Output of a DFT surrogate for real and hypothetical materials:

Within ML-r2SCAN+rVV10, rhombohedral Sb2AsTe in R-3m, #166 is found to have a S-wave velocity VS of 1.5 km s⁻¹.

Ir6Pt10Rh3Au5 in Cmmm was studied in ML-r2SCAN meta-GGA, where its S-wave velocity VS equals 1.9 km s⁻¹.